# Neural-network predictions for materials that may not exist (not calculations)

| compound | space group | case | functional | work function [eV] |
|---|---|---|---|---|
| Ba8TaIr2O14 | R3m | (11-20) surface | ML-r2SCAN | 2.05 |
| AuInBi | R-3m | (01-18) surface | ML-r2SCAN+rVV10 | 4.24 |